Surrogate-model predictions

Formula; Space group; Case; Method; Remark; Result
Si; Fd-3m; F_Si-V_Si pair [-1], diamond-cubic; ML-predicted HSE06; -; migration barrier 1.93 eV
tetragonal SrTiO3; I4/mcm; complex of a silver atom occupying a titanium site and a Sc_Ti substitution; ML-estimated HSE06; shallow levels aren't counted; thermodynamic +1/0 level above the valence band 0.39 eV